# Properties predicted by machine learning (not simulated directly)

an ML model of the study of adsorption in HSE06 (starting from r²SCAN+rVV10's structures) run on Ir23B6 (Fm-3m), (111) surface finished: energy of oxygen adsorption with the Heyd–Scuseria–Ernzerhof (HSE06) functional = 0.3 eV
an ML model of a learned potential run on amorphous Al50Si41Ti9 oxide finished: mass density = 2.6 g/cm³